Values estimated by a neural network for materials that may not exist (not calculations).

When cubic RbSe₂ in Fd-3m, no. 227 is calculated with ML-DFT-r2SCAN, the K_0 is 17.2 GPa.

When a hexagonal Au₂Ba(10-11) slab in P6/mmm, no. 191 is calculated with ML-RPBE, the ΔE_N (RPBE) is 2.01 eV.

We ran ML-DFT-HSE06 on a neutral O vacancy in Ca3Ta2O8 in I41/a (O-rich) and found that its defect formation energy is 6.37 eV.

When the As vacancy (V_As) in trigonal As₂Mg₂Sr in P-3m1, no. 164 is calculated with ML-DFT-HSE06 (remark: further charges may be stable), the (+/0) donor level above the valence band is 1.89 eV.

When the Al(Zr) alloy at 650 K is calculated with ML-DFT-r2SCAN, the GB segregation free energy is -0.43 eV.

We ran ML-DFT-r2SCAN on the (111) surface of Ca2CuScO3Se in P4/nmm (from the bulk band edges) and found that its valence band maximum below the vacuum level is 3.57 eV.

We ran ML-r2SCAN+rVV10 on orthorhombic La₁₂O₄Rb₃Tl in Cmcm, no. 63 and found that its estimated bandgap is 0.00 eV.

We ran ML-DFT-r2SCAN on Ca2Cu4Si3As in P4mm and found that its enthalpy of formation is -0.46 eV atom⁻¹.

When single-layer BiOCl supported on Cu (110) is calculated with ML-r2SCAN+rVV10 with HSE06 band edges (remark: this method failed a lab check), the n-type SBH is -0.43 eV.

We ran ML-HSE06 + SOC on the Ga₀.₅₆₂₅In₀.₄₃₇₅As/Hg₀.₁₈₇₅Mg₀.₈₁₂₅S₀.₇₅Te₀.₂₅ heterojunction on InP(001) (remark: this method failed a lab check) and found that its valence band lineup (In₀.₄₃₇₅Ga₀.₅₆₂₅As measured from Hg₀.₁₈₇₅Mg₀.₈₁₂₅S₀.₇₅Te₀.₂₅) is 1.01 eV.

We ran ML-r2SCAN+rVV10 on a cubic K₂Mo₃Te₄(100) slab in Pm-3m, no. 221 and found that its work function φ is 3.49 eV.

We ran ML-r2SCAN+rVV10 on triclinic Br₁₈Re₃Tl₂ in P1, no. 1 and found that its enthalpy of formation is -0.50 eV atom⁻¹.

We ran ML-r2SCAN+rVV10 on a tetragonal Al₂C₂O₇(100) slab in P4₂/m, no. 84 and found that its valence band maximum below the vacuum level is 8.00 eV.

When tetragonal Co₉ErSi₄ in I4/mcm, no. 140 is calculated with ML-DFT-r2SCAN (remark: 4f levels left out), the estimated bandgap is 0.00 eV.

When K0.5Ag0.5NbO3/KTa0.25Sb0.75O3 on BaSnO3(001) is calculated with an ML model of a dielectric-dependent hybrid + SOC (remark: this method failed a lab check), the conduction band lineup (KTa₀.₂₅Sb₀.₇₅O₃ measured from K₀.₅Ag₀.₅NbO₃) is -0.72 eV.

When Nᵢ migration in monoclinic Hf₂N₃Y₂ in C2/m, no. 12 (path: the easiest) is calculated with ML-r2SCAN on a learned potential's paths, the diffusion energy barrier is 1.13 eV.

We ran ML-r2SCAN+rVV10 on the In (101)/NiSi (210) interface (remark: this method failed a lab check) and found that its ideal work of separation is 1.82 J m⁻².

We ran ML-DFT-r2SCAN on a monoclinic AgHgNaS₃SeSi(001) slab in P2₁/m, no. 11 and found that its E_surf is 0.19 J m⁻².

We ran ML-DFT-r2SCAN on rhombohedral AlBa₃Ca₈O₄SrTl₃ in R-3m, no. 166 and found that its estimated bandgap is 0.00 eV.

When orthorhombic NaS in Immm, no. 71 is calculated with ML-r2SCAN+rVV10, the conduction-band effective mass is 0.48 m₀.

When an orthorhombic BBeH₅(001) slab in I2₁2₁2₁, no. 24 is calculated with ML-r2SCAN+rVV10, the valence band maximum below the vacuum level is 7.55 eV.

We ran ML-BEEF-vdW, on RPBE's structures on the (105) surface of Sc2InIrSe6 in I4/mmm and found that its CO adsorption energy (BEEF-vdW) is -1.45 eV.

We ran ML-DFT-r2SCAN on a dilute Ti solute in Pt in Fm-3m and found that its solution energy relative to the elemental solute is -4.15 eV.

We ran ML-DFT-HSE06 on hexagonal B₃LuSe₆ in P6₃/mmc, no. 194 and found that its low-frequency dielectric constant is 7.2.

When TiRuGaC in P4/nmm is calculated with ML-DFT-r2SCAN, the estimated bandgap is 0.00 eV.

We ran ML-r2SCAN+rVV10 on Mg (10-11)/CaTiO₃ (010) (remark: this method failed a lab check) and found that its ideal work of separation is 1.48 J m⁻².

When the ThN (100)/CaAgP (10-10) contact is calculated with ML-r2SCAN+rVV10 with HSE06 band edges (remark: this method failed a lab check), the n-type SBH is -0.03 eV.

When a rhombohedral InLaSe₂(0001) slab in R-3m, no. 166 is calculated with ML-r2SCAN+rVV10, the valence band maximum below the vacuum level is 4.65 eV.

We ran ML-r2SCAN+rVV10 on MoB₂ (01-12)/Si₂N₂O (010), fit 3 (remark: this method failed a lab check) and found that its ideal work of separation is 2.85 J m⁻².

When a tetragonal Hf₃O₄Te₂(100) slab in I4/mmm, no. 139 is calculated with ML-DFT-r2SCAN, the valence band maximum below the vacuum level is 4.77 eV.

When monoclinic CrFeMo₂O₈ in P2₁/m, no. 11 is calculated with ML-DFT-HSE06, the ion-clamped dielectric constant is 5.61.

We ran ML-DD-RSH-CAM with spin-orbit coupling on orthorhombic Ca₃Se₄Sn in Pmmm, no. 47 and found that its estimated bandgap is 1.60 eV.